Estimates, from a fitted model

For each compound: ML-estimated atomic volume [Å³]; ML-estimated formation enthalpy [eV atom⁻¹]; ML-estimated T_m [K]
NbAlTe2O8: 13.45, -2.1, 1300
Ag2SnGe3O9: 13.11, -1.6, 1300
Ag2ZnBF7: 12.64, -2.3, 750
NaTi2Cl3O12: 14.29, -1.1, 650
K3ErGe2O7: 16.35, -2.5, 1500
SmRh5: 16.84, -0.26, 2000
FeCoCuO4: 10.18, -1.3, 1400
Sr3Zn5Ge9O26: 12.92, -2.2, 1500
GdPSe: 21.8, -1.6, 1800
Cs2Ga2B2S7: 26.3, -1.0, 900
VTe4: 28.2, -0.23, 940
Na5ZnH2O4 (Pnma): 12.82, -1.5, 830
SrSc2Se4: 24.4, -2.0, 1700
La5LiH2O9 (P21/c, No. 14): 13.43, -3.1, 1700
Tm3Al2C6: 12.76, -0.41, 2100
AsKMg0.75Mn0.25: 26.9, -0.72, 1200
Na2H6ZnC4N4Mo3: 12.70, -0.20, 850
BH2NF2: 9.83, -1.7, 350
OAsAg (P4/nmm): 17.09, -0.53, 890
YbBe2H3O5: 8.79, -2.4, 1300
LiZn3P3O11: 11.86, -2.4, 1200
TaPr4ClO8: 15.43, -3.6, 2200
Er6Sn4O17: 12.74, -3.1, 2300
CrH4SeNO4: 10.67, -1.0, 690
Ca2GaMnPO3: 14.25, -2.3, 1700
Mn2AsW2F17: 14.77, -2.6, 590
NiS2FeH4O13: 10.84, -1.2, 590
Sr2CeCuBi2: 31.7, -0.8, 1400
NaCo4W8: 14.59, 0.07, 2100
CsInCuF6: 16.26, -2.6, 1100
H8C3SeBr2O (P-1, No. 2): 12.85, -0.26, 350
N0.96O0.04: 17.87, 0.20, 92